Values estimated by a neural network (not calculations):

Within ML-r2SCAN with HSE06 band edges, an AgZn contact to H-terminated diamond(001) (remark: this method failed a lab check) is found to have an electron barrier of 4.91 eV.

a MgIn contact to InGaAs2(001) was studied in ML-r2SCAN with HSE06 band edges (remark: this method failed a lab check), where its electron barrier equals -0.24 eV.

a HfNi2Si2 contact to GaSb(110) was studied in ML-r2SCAN with HSE06 band edges (remark: this method failed a lab check), where its electron barrier equals 0.33 eV.

Within ML-r2SCAN with HSE06 band edges, a NbB2 contact to β-Ga2O3(-201) (remark: this method failed a lab check) is found to have an electron barrier of 0.06 eV.

Within ML-r2SCAN with HSE06 band edges, a VIr contact to GaAs(001) (remark: this method failed a lab check) is found to have an electron barrier of 0.60 eV.

an IrO2 contact to diamond(110) was studied in ML-r2SCAN with HSE06 band edges (remark: this method failed a lab check), where its electron barrier equals 3.83 eV.

Within ML-r2SCAN with HSE06 band edges, Nb3Rh on InGaP2(001) (remark: this method failed a lab check) is found to have an electron barrier of 0.76 eV.

Within ML-r2SCAN with HSE06 band edges, Mo5Si3 on β-Ga2O3(100) (remark: this method failed a lab check) is found to have an electron barrier of 0.37 eV.

Within ML-r2SCAN with HSE06 band edges, a La2Ni3 contact to N-terminated diamond(110) (remark: this method failed a lab check) is found to have an electron barrier of 2.52 eV.

a GdSi2 contact to diamond(111) was studied in ML-r2SCAN with HSE06 band edges (remark: this method failed a lab check; 4f levels left out), where its electron barrier equals 4.11 eV.

a TiCu2Al contact to AlGaSb2(001) was studied in ML-r2SCAN with HSE06 band edges (remark: this method failed a lab check), where its electron barrier equals 0.36 eV.

an YZn12 contact to InGaAs2(001) was studied in ML-r2SCAN with HSE06 band edges (remark: this method failed a lab check), where its electron barrier equals -0.19 eV.

Within ML-r2SCAN with HSE06 band edges, TiCu on AlGaN2(000-1) (remark: this method failed a lab check) is found to have an electron barrier of 1.27 eV.

a PtTe2 contact to 3C-SiC(110) was studied in ML-r2SCAN with HSE06 band edges (remark: this method failed a lab check), where its electron barrier equals 0.50 eV.

Within ML-r2SCAN with HSE06 band edges, a LaNi3 contact to ZnO(10-10) (remark: this method failed a lab check) is found to have an electron barrier of -0.34 eV.

a PtCoO2 contact to 3C-SiC(001) was studied in ML-r2SCAN with HSE06 band edges (remark: this method failed a lab check), where its electron barrier equals 0.35 eV.

an YB12 contact to CdS(0001) was studied in ML-r2SCAN with HSE06 band edges (remark: this method failed a lab check), where its electron barrier equals -0.14 eV.

a Hf5Si3 contact to Si(001), with interfacial Sn was studied in ML-r2SCAN with HSE06 band edges (remark: this method failed a lab check), where its electron barrier equals 0.31 eV.

YIr2 on Ge(001) was studied in ML-r2SCAN with HSE06 band edges (remark: this method failed a lab check), where its electron barrier equals 0.38 eV.

Within ML-r2SCAN with HSE06 band edges, TiAl3 on InAlP2(110) (remark: this method failed a lab check) is found to have an electron barrier of 0.87 eV.

Within ML-r2SCAN with HSE06 band edges, a Be4B contact to AlN(000-1) (remark: this method failed a lab check) is found to have an electron barrier of 1.92 eV.

a Pt2Sn3 contact to Ge(001) was studied in ML-r2SCAN with HSE06 band edges (remark: this method failed a lab check), where its electron barrier equals 0.69 eV.

Within ML-r2SCAN with HSE06 band edges, an YAu contact to ZnS(110) (remark: this method failed a lab check) is found to have an electron barrier of 0.87 eV.

PtBi on 6H-SiC(000-1) was studied in ML-r2SCAN with HSE06 band edges (remark: this method failed a lab check), where its electron barrier equals 1.07 eV.